# Output of a DFT surrogate for materials that may not exist (not simulated directly)

At the ML-r2SCAN+rVV10 level, monolayer PbI2 on Tl(0001) shows a work per unit area to rigidly separate the interface of 0.27 J m⁻².

At the ML-r2SCAN+rVV10 level, 1L-MoTe2/NbSe2 shows a work per unit area to rigidly separate the interface of 0.35 J m⁻².

At the ML-r2SCAN+rVV10 level, 1L-BiOI/Pt(110) shows a work per unit area to rigidly separate the interface of 0.95 J m⁻².

At the ML-r2SCAN+rVV10 level, monolayer PtTe2 on Ru(10-10) shows a work per unit area to rigidly separate the interface of 2.34 J m⁻².

According to ML-r2SCAN+rVV10, 1L-GaTe/Rh(110) has a work per unit area to rigidly separate the interface of 1.67 J m⁻².

At the ML-r2SCAN+rVV10 level, monolayer Bi2Se3 on Mg(0001) shows a work per unit area to rigidly separate the interface of 2.07 J m⁻².

At the ML-r2SCAN+rVV10 level, 1L-Bi2Se3/1T-TaS2 shows a work per unit area to rigidly separate the interface of 0.27 J m⁻².

According to ML-r2SCAN+rVV10, 1L-MoSe2/IrTe2 has a work per unit area to rigidly separate the interface of 0.32 J m⁻².

At the ML-r2SCAN+rVV10 level, 1L-MoSe2/ZrSiS shows a work per unit area to rigidly separate the interface of 0.30 J m⁻².

At the ML-r2SCAN+rVV10 level, 1L-PtS2/ZrSiSe shows a work per unit area to rigidly separate the interface of 0.28 J m⁻².

At the ML-r2SCAN+rVV10 level, 1L-MoS2/Ga(010) shows a work per unit area to rigidly separate the interface of 0.53 J m⁻².

At the ML-r2SCAN+rVV10 level, 1L-WS2/Ru(10-11) shows a work per unit area to rigidly separate the interface of 1.58 J m⁻².

At the ML-r2SCAN+rVV10 level, monolayer SnSe2 on TaC(100) shows a work per unit area to rigidly separate the interface of 1.24 J m⁻².

According to ML-r2SCAN+rVV10, 1L-MoSSe (Se side down)/Fe(110) has a work per unit area to rigidly separate the interface of 1.38 J m⁻².

According to ML-r2SCAN+rVV10, 1L-SnS/Re(0001) has a work per unit area to rigidly separate the interface of 2.66 J m⁻².

According to ML-r2SCAN+rVV10, 1L-MoSi2N4/TiN(110) has a work per unit area to rigidly separate the interface of 0.76 J m⁻².